# Machine-learning estimates

When tetragonal Cr2O2Te [I4/mmm, tetragonal] is calculated with ML-hybrid DFT (HSE06), the estimated energy gap is 0.00 eV. We ran ML-DD-r2SCANH with spin-orbit coupling on hexagonal Tl3PO4 [P6_3, hexagonal] and found that its estimated energy gap is 4.10 eV. When rhombohedral Ba3Cu8Sn3Ir4 [R-3, rhombohedral] is calculated with ML-hybrid DFT (HSE06), the estimated energy gap is 0.00 eV. We ran ML-DD-r2SCANH with spin-orbit coupling on TlGa2Te3 [C2/m] and found that its estimated energy gap is 1.50 eV.